Machine-learning estimates, not calculations

With ML-r2SCAN+rVV10, we obtain for Nb3Au (111) deposited on AuZn (111) a work of interfacial separation of 3.79 J/m2.

Calculations on AuSn (0001) deposited on TaRu (101) with ML-r2SCAN+rVV10 yield a work of interfacial separation of 2.72 J/m2.

With ML-r2SCAN+rVV10, we obtain for Sc3InN (100) deposited on Ti2C (111) a work of interfacial separation of 3.24 J/m2.

Calculations on Nb4O5 (100) deposited on Cu3VSe4 (110) with ML-r2SCAN+rVV10 (remark: this method failed a lab check: work of separation) yield a work of interfacial separation of 1.59 J/m2.

Calculations on ZrRu (111) deposited on NiSb2 (010) with ML-r2SCAN+rVV10 yield a work of interfacial separation of 3.26 J/m2.

With ML-r2SCAN+rVV10, we obtain for NiSi (001) deposited on MnAl (001) a work of interfacial separation of 3.69 J/m2.

With ML-r2SCAN+rVV10, we obtain for LiAlSi (110) deposited on CaCl2 (010) a work of interfacial separation of 0.92 J/m2.

Calculations on cubic TaN (100) deposited on WP2 (021) with ML-r2SCAN+rVV10 yield a work of interfacial separation of 2.58 J/m2.